A (102)-oriented surface of Li2MgGeO4 (No. 82) was studied in an ML model of the study of adsorption in HSE06+D4 (starting from r²SCAN's structures), where its adsorption energy of H by HSE06+D4 equals 0.05 eV.
Tm5Sc4TiN8 (C2/m) was studied in ML-r2SCAN meta-GGA, where its shear modulus equals 117 GPa.
Within ML-r²SCAN+rVV10 with HSE06 band edges, a film of Nb (110) on BaAu2P4 (001) (remark: this method failed a lab check) is found to have an electron barrier of 0.32 eV.
Within ML-r2SCAN meta-GGA, the InAs (100)–ZrTe3 interface is found to have an interface energy of 0.39 J/m².